Estimates for ideal, clean interfaces

cubic Pd3Sn(100)/hexagonal YCu5(10-10) stack | ML-estimated r2SCAN+rVV10 | work of separation: 3.77 J/m²
P6/mmm NbAu2(10-11) on Fm-3m KF(100) | ML-estimated r2SCAN+rVV10 (remark: this method failed a lab check: work of separation) | work of separation: 0.63 J/m²